Calculated results with some random noise added

Within approximate hybrid DFT (HSE06), the Ti_Ga–Si_Ga center in β-gallium sesquioxide (#12) is found to have a binding energy (positive if they attract) (Si_Ga(+1) + Ti_Ga(0) → Si_Ga–Ti_Ga(+1)) of 0.07 eV.
Within approximate hybrid DFT (HSE06), the Zr_Al–Ca_Al center in α-aluminum(III) oxide is found to have a binding energy (positive if they attract) (Fermi level at the valence band's top) of -0.49 eV.
A pair made of vanadium at the silicon position and gallium at the silicon position in 4H-carborundum was studied in approximate hybrid DFT (HSE06), where its binding energy (positive if they attract) (Fermi level at the conduction band's bottom) equals -0.38 eV.
The S_As–Ga_As center in zinc-blende gallium monoarsenide was studied in approximate hybrid DFT (HSE06), where its binding energy (positive if they attract) (Ga_As(-2) + S_As(+1) → Ga_As–S_As(-1)) equals 0.43 eV.
The Na_i–C_Si center in quartz (silicon(IV) oxide) (#154) was studied in approximate hybrid DFT (HSE06) (remark: the host may rearrange around C_Si–Na_i(-2); some electrons of C_Si–Na_i(-2) may be the host's own; C_Si–Na_i can rearrange into a lower defect; some electrons of C_Si(-2) may be the host's own; the host may rearrange around C_Si(-2); the host may rearrange around Na_i(-1)), where its binding energy (positive if they attract) (Fermi level at the conduction band's bottom) equals 2.29 eV.
Within approximate hybrid DFT (HSE06), the Be_i–Mn_Ga center in wurtzite gallium mononitride (#186) is found to have a binding energy (positive if they attract) (between neutral defects) of 2.95 eV.
Within approximate hybrid DFT (HSE06), the V_N–Ti_Si center in beta-trisilicon tetranitride (#176) is found to have a binding energy (positive if they attract) (Ti_Si(-1) + v_N(-1) → Ti_Si–v_N(-2)) of 1.87 eV.
The Mg_Al–Ge_Al center in w-aluminium nitride was studied in approximate hybrid DFT (HSE06), where its binding energy (positive if they attract) (between neutral defects) equals 5.13 eV.
Within approximate hybrid DFT (HSE06), Al on Ti's site next to Mg on Ti's site in anatase TiO2 (I41/amd) (remark: the host may rearrange around Al_Ti–Mg_Ti(+1); a lower state of Al_Ti–Mg_Ti(+1) may be missing; the host may rearrange around Mg_Ti(+1)) is found to have a binding energy (positive if they attract) (Al_Ti(0) + Mg_Ti(+1) → Al_Ti–Mg_Ti(+1)) of 1.4 eV.
Within approximate hybrid DFT (HSE06), C on Si's site next to interstitial Fe in diamond cubic Si (Fd-3m) is found to have a binding energy (positive if they attract) (between neutral defects) of -0.02 eV.
Within approximate hybrid DFT (HSE06), Sr on Hf's site next to Ta on Hf's site in monoclinic HfO2 (P21/c) (remark: the host may rearrange around Sr_Hf(0)) is found to have a binding energy (positive if they attract) (between neutral defects) of 3.04 eV.
Within approximate hybrid DFT (HSE06), the Zn_Ga–Cd_Ga center in zinc-blende gallium monophosphide is found to have a binding energy (positive if they attract) (Cd_Ga(-1) + Zn_Ga(-1) → Cd_Ga–Zn_Ga(-2)) of -0.6 eV.